Machine-learning estimates, not calculations

monoclinic ZrO2, Ga substituting for Zr beside substitutional Ag on the Zr sublattice; estimated HSE06; binding energy when E_F lies at the conduction band's bottom -0.17 eV
SrTiO3, Lu on interstitial sites, q = +3, tetragonal; surrogate r2SCAN; activation energy for migration 2.26 eV
cubic BN, interstitial N in the first coordination shell of a single F atom replacing N; surrogate HSE06; binding energy (positive if they attract) (F_N(0) + N_i(-1) → F_N–N_i(-1)) 3.04 eV
bixbyite In2O3, Be_In-P_O pair; ML-estimated HSE06 (remark: shallow levels aren't counted); thermodynamic +4/+2 level above the valence band 1.79 eV
baddeleyite-type HfO2, Sc on the Hf sublattice as a nearest neighbour of the Na_i defect; ML-predicted HSE06 (remark: shallow levels aren't counted); ε(+1/0) above the valence band maximum 0.32 eV
diamond cubic Si, first-neighbour pair formed by In on the Si sublattice and a single Pd atom replacing Si; estimated HSE06 (remark: shallow levels aren't counted); +1/0 level relative to the VBM 0.45 eV
4H-SiC, vacancy on the silicon site beside tellurium in place of one silicon atom; estimated HSE06; binding energy of the -1 complex 2.75 eV
GaSb, Si interstitial, q = +2, zinc-blende; ML-estimated r2SCAN; diffusion barrier 0.93 eV
monoclinic Ga2O3, S in place of one O atom next to Te on the O site; ML-estimated HSE06 (remark: shallow levels aren't counted); thermodynamic charge transition level (+5/+4) from the valence band 0.43 eV
wurtzite GaN, 1NN complex of F substituting for N with the V_N defect; ML-HSE06; binding energy with the Fermi level at the conduction band's bottom 0.88 eV
θ-Al2O3, nearest-neighbour configuration of Zn substituting for Al and Sc on the Al sublattice; ML-estimated HSE06; complex binding energy with E_F at mid-gap 0.07 eV
rutile SnO2, Sr-on-Sn substitution immediately neighbouring one Ca atom in place of a host Sn atom; ML-HSE06 (remark: shallow levels aren't counted); transition level for -3/-4 relative to the VBM 2.56 eV
hexagonal La2O3, interstitial Ta atoms, q = +3; ML-predicted r2SCAN; migration barrier 1.67 eV
wurtzite ZnO [P63mc], interstitial zinc beside a V_O vacancy; estimated HSE06; complex binding energy, v_O(+2) + Zn_i(+2) → v_O–Zn_i(+4) -1.57 eV
Si2N2O [Cmc21], diffusing Cr interstitials carrying total charge +3, orthorhombic; surrogate r2SCAN; kinetic barrier to long-range diffusion 0.81 eV
rutile (TiO2), vacancy of Ti next to a vacancy of Ti; surrogate HSE06 (remark: shallow levels aren't counted); transition level above valence band (-4/-8) 1.4 eV